Estimated by a model fitted to DFT

Compound	Functional	Work of separation [J/m2]
CdZnTe2(100) [zincblende (110)] covered by PbTe(110)	ML-r²SCAN+rVV10	0.67
Pm-3m Ti3AlN(100) on P6/mmm VB2(10-12)	ML-r²SCAN+rVV10	4.48